C12H8MoN2O4Zn (space group P21/m)
functional: ML-r2SCAN+rVV10
hole effective mass: 5 m₀

SrCuAlS3 (space group P21/m)
functional: ML-r²SCAN
hole effective mass: 1.1 m₀

Rb₄HCl₃ (space group No. 65)
functional: ML-r2SCAN+rVV10
hole effective mass: 12 m₀

Rb₂RuBr₂Cl₄ (space group No. 139)
functional: ML-r2SCAN+rVV10
hole effective mass: 3.0 m₀

K₃NaRu₂O₈ (space group No. 29)
functional: ML-r²SCAN
hole effective mass: 28 m₀

AgRhC₄S₄O₁₂F₁₂ (space group No. 15)
functional: ML-r2SCAN+rVV10
hole effective mass: 14 m₀

GaGeSi₂NH₈S₄ (space group No. 4)
functional: ML-HSE06 with spin-orbit coupling where it matters, averaged at 300 K
avg. mh* at the HSE06 level: 1.8 m₀

Cu2MnHfS4 (space group C2/c)
functional: ML-r2SCAN+rVV10
hole effective mass: 1.4 m₀

Tl₂Zn₃S₄ (space group No. 72), carriers: both
functional: ML-HSE06 with spin-orbit coupling where it matters, averaged at 300 K, over all directions
avg. mh* at the HSE06 level: 0.7 m₀

ScInHfS₅ (space group No. 186), carriers: holes
functional: ML-HSE06 with spin-orbit coupling where it matters, averaged at 300 K, over all directions
avg. mh* at the HSE06 level: 1.0 m₀

Rb₃Y₃Mg₃WO₁₂ (space group No. 5)
functional: ML-r²SCAN
hole effective mass: 5 m₀

HfOSe (space group No. 129)
functional: ML-r2SCAN, averaged at 300 K, over all directions
average hole effective mass: 0.5 m₀

RbNdHgTe₃ (space group No. 63)
functional: ML-r2SCAN+rVV10
hole effective mass: 0.5 m₀

Gd₁₀TiSi₃B₂O₂₆ (space group No. 2)
functional: ML-r²SCAN
hole effective mass: 10 m₀

RaSc₂VCu₂O₈ (space group No. 141)
functional: ML-r2SCAN+U
hole effective mass: 6 m₀

Ca3WO5Cl2 (space group Pnma)
functional: ML-r²SCAN
hole effective mass: 4 m₀

HfSiON₂ (space group No. 127)
functional: ML-r²SCAN
hole effective mass: 0.7 m₀

Ag₃HgPAu₂Se₆ (space group No. 7)
functional: ML-r²SCAN
hole effective mass: 1.1 m₀

RhI2F (space group C2/m)
functional: ML-r2SCAN+rVV10
hole effective mass: 1.4 m₀

Cs₂VTe₂S (space group No. 12)
functional: ML-r2SCAN+rVV10
hole effective mass: 7 m₀

Cs₃KSr₄Li₄S₈ (space group No. 99)
functional: ML-r2SCAN+rVV10
hole effective mass: 1.4 m₀

ordered CdTe₀.₂S₀.₈ (space group No. 119)
functional: ML-HSE06 with spin-orbit coupling where it matters, averaged at 300 K, over all directions
avg. mh* at the HSE06 level: 0.6 m₀

SrLaMnSnO₆ (space group No. 1)
functional: ML-r2SCAN+U
hole effective mass: 1.2 m₀

Ga₂P₂O₇ (space group No. 15)
functional: ML-r2SCAN+U
hole effective mass: 4 m₀

KNaSc₂Br₈ (space group No. 10)
functional: ML-r2SCAN+rVV10
hole effective mass: 3.0 m₀

LiBiPdTe₃ (space group No. 156)
functional: ML-r2SCAN+rVV10
hole effective mass: 0.7 m₀

Cs2PrTe2Br (space group I41/acd)
functional: ML-r2SCAN+rVV10
hole effective mass: 0.9 m₀

KMg₂ScSe₂S₂ (space group No. 164)
functional: ML-r²SCAN
hole effective mass: 0.8 m₀

C9H10Br3NO (space group P-1)
functional: ML-r2SCAN+rVV10
hole effective mass: 6 m₀

RbAgZrCl6 (space group P-31c)
functional: ML-r2SCAN+rVV10
hole effective mass: 23 m₀

MgF₄ (space group No. 194)
functional: ML-r2SCAN+U+rVV10
hole effective mass: 4 m₀

Nd(SeO₃)I (space group No. 62)
functional: ML-r²SCAN
hole effective mass: 2.5 m₀